Estimated by a model fitted to DFT

monoclinic HfO$_2$ (P2$_1$/c, monoclinic), Te-on-O substitution adjacent to an Y-on-Hf substitution by ML-estimated HSE -> E$_{bind}$ (neutral pair from neutral constituents, positive = bound) 1.99 eV